Rb5BeAuCl12 in P-421m, #113 was studied in ML-r2SCAN+rVV10, where its effective mass of electrons equals 3.8 m_e.
AsAgMg2Se4 in I-42m, #121 was studied in ML-r²SCAN, where its effective mass of electrons equals 0.60 m_e.
Within ML-r2SCAN+U, Ra4Fe3O8Cl in P4/mmm, #123 is found to have an effective mass of electrons of 9.0 m_e.
Within ML-r2SCAN+rVV10, Zn3Al2Te6 in R3, #146 is found to have an effective mass of electrons of 0.36 m_e.
Se12H14N2O3S3 in P-1 was studied in ML-r2SCAN+rVV10, where its effective mass of electrons equals 1.49 m_e.
CaPbBa2F8 in I-4, #82 was studied in ML-r²SCAN, where its effective mass of electrons equals 2.20 m_e.
Within ML-r2SCAN+rVV10, Ca2ScFeTe5 in Cmc21, #36 is found to have an effective mass of electrons of 3.9 m_e.
Within ML-r²SCAN, LiMg3RuO6 in R-3c, #167 is found to have an effective mass of electrons of 5.2 m_e.
Within ML-r2SCAN+rVV10, Ba4Ga2Te2S5 in P4/mbm is found to have an effective mass of electrons of 1.06 m_e.
Within ML-r²SCAN, Ba2ZnO3 in Cc, #9 is found to have an effective mass of electrons of 0.47 m_e.
Al12TiO20 in P3121, #152 was studied in ML-r²SCAN, where its effective mass of electrons equals 15.5 m_e.
Within ML-r2SCAN+U+rVV10, Cu2V3O6 in P-1 is found to have an effective mass of electrons of 5.4 m_e.
Ca2VO4 in Cmce, #64 was studied in ML-r2SCAN+U, where its effective mass of electrons equals 1.76 m_e.
Within ML-r2SCAN+rVV10, BaSrSc2Cu2Se6 in P-1 is found to have an effective mass of electrons of 0.74 m_e.
Cs2KMnF6 in I4/mmm was studied in ML-r2SCAN+U+rVV10, where its effective mass of electrons equals 6.8 m_e.
Within ML-r2SCAN+U, LiSrV(P2O7)2 in P1 is found to have an effective mass of electrons of 10.2 m_e.
Within ML-r²SCAN, BaCaSnGeN4 in Cc is found to have an effective mass of electrons of 0.30 m_e.
AgNiAlF6 in P-31c was studied in ML-r2SCAN+U, where its effective mass of electrons equals 0.61 m_e.
Within ML-r2SCAN+U, Pb2Sn3O8 in C2/m, #12 is found to have an effective mass of electrons of 0.48 m_e.
Tl4AuI3 in P4/mmm, #123 was studied in ML-r2SCAN+rVV10, where its effective mass of electrons equals 0.271 m_e.
Within ML-r2SCAN+rVV10, C9H12N2O4 in P21 is found to have an effective mass of electrons of 7.6 m_e.
Within ML-r2SCAN+U, CoC2O4·2H2O in C2/c, #15 is found to have an effective mass of electrons of 5.3 m_e.
Within ML-r2SCAN+rVV10, C12H12F4NiO4 in Fddd is found to have an effective mass of electrons of 7.9 m_e.
BeMn3(P2O7)2 in P21/c, #14 was studied in ML-r2SCAN+U, where its effective mass of electrons equals 0.52 m_e.